Estimated by a model fitted to DFT

formula & theory & remark & work of separation [J/m²] \\
\hline
tetragonal ZnF2(100)/cubic RuTe2(110) junction & ML-estimated r2SCAN+rVV10 & - & 0.58 \\
tetragonal CrO2(100)/cubic PbS(110) junction & ML-estimated r2SCAN+rVV10 & this method failed a lab check: work of separation & 1.12 \\
antifluorite Na2Te(110)/cubic Cs2SnCl6(110) junction & ML-estimated r2SCAN+rVV10 & - & 0.24 \\
tetragonal Sn(100)/trigonal CdAs2O6(10-11) junction & ML-estimated r2SCAN+rVV10 & this method failed a lab check: work of separation & 0.77 \\
orthorhombic PtGe(001)/tetragonal TaRu(110) junction & ML-estimated r2SCAN+rVV10 & - & 3.63 \\
P63/mmc Al5C3N(0001) on P63mc PbI2(0001) & ML-estimated r2SCAN+rVV10 & - & 0.25 \\
B32 LiGa(111)/hexagonal MoP(0001) junction & ML-estimated r2SCAN+rVV10 & - & 2.51 \\
cubic La(111)/orthorhombic Ni3B(010) junction & ML-estimated r2SCAN+rVV10 & - & 4.11 \\
Fd-3m NdPt2(110) on Fd-3m YIr2(100) & ML-estimated r2SCAN+rVV10 & - & 3.68 \\
Aea2 Si2CN4(100) on I23 Bi12SiO20(100) & ML-estimated r2SCAN+rVV10 & - & 1.37 \\
Pm-3m PrHg(111) on P-3m1 Ta2C(01-11) & ML-estimated r2SCAN+rVV10 & - & 2.3 \\
cubic YSe(100)/cubic KBr(100) junction & ML-estimated r2SCAN+rVV10 & this method failed a lab check: work of separation & 0.27 \\
Fm-3m Ac(110) on F-43m InP(110) & ML-estimated r2SCAN+rVV10 & this method failed a lab check: work of separation & 2.17 \\
orthorhombic CuSe2(001)/orthorhombic AgCu2PS4(010) junction & ML-estimated r2SCAN+rVV10 & this method failed a lab check: work of separation & 0.6 \\
tetragonal CuBSe2(101)/orthorhombic SrCaSi(001) junction & ML-estimated r2SCAN+rVV10 & - & 1.58 \\
full-Heusler Co2FeAl(110)/cubic ZrC(100) junction & ML-estimated r2SCAN+rVV10 & - & 2.58 \\
BaWO4(101)/Be(0001) interface & ML-estimated r2SCAN+rVV10 & this method failed a lab check: a work of adhesion's change between two substrates & 0.44 \\
hexagonal WC(11-20)/cubic BaTe(100) junction & ML-estimated r2SCAN+rVV10 & this method failed a lab check: work of separation & 1.63 \\
monoclinic Pd7Se2(100)/pyroxene-type BiGaO3(100) junction & ML-estimated r2SCAN+rVV10 & this method failed a lab check: work of separation & 1.16 \\
orthorhombic Y3Ge4(001)/cubic TiRu(111) junction & ML-estimated r2SCAN+rVV10 & - & 3.57 \\
orthorhombic SrSn(001)/hexagonal NbB2(10-11) junction & ML-estimated r2SCAN+rVV10 & - & 1.43 \\
CsCl-type TiRe(110)/cubic LaMg2(110) junction & ML-estimated r2SCAN+rVV10 & - & 3 \\
Pbcn FeAl3Si2(110) on Fddd RuGa2(001) & ML-estimated r2SCAN+rVV10 & this method failed a lab check: work of separation & 2.79 \\
orthorhombic K2S3(100)/rhombohedral RbHoO2(10-14) junction & ML-estimated r2SCAN+rVV10 & - & 0.4 \\
CsCl-type ErMg(111)/orthorhombic Pd2B(010) junction & ML-estimated r2SCAN+rVV10 & - & 3.54 \\
cubic CsPbCl3(100)/orthorhombic SrZnO2(001) junction & ML-estimated r2SCAN+rVV10 & - & 1.24 \\
rhombohedral Bi4Se3(0001)/cubic HfN(100) junction & ML-estimated r2SCAN+rVV10 & - & 1.44 \\
D03 Fe3Si(110)/cubic SrTl(111) junction & ML-estimated r2SCAN+rVV10 & - & 1.74 \\
Pm-3m YMg(100) on R-3m Ca2AsI(10-14) & ML-estimated r2SCAN+rVV10 & this method failed a lab check: work of separation & 0.87 \\
Fm-3m HoAs(100) on P41212 SiO2(100) & ML-estimated r2SCAN+rVV10 & this method failed a lab check: work of separation & 2.02 \\
P63/m Ti3Se4(10-10) on F-43m AlSb(110) & ML-estimated r2SCAN+rVV10 & this method failed a lab check: work of separation & 0.8 \\
hexagonal MoN(10-10)/orthorhombic HfSi2(010) junction & ML-estimated r2SCAN+rVV10 & - & 3.23 \\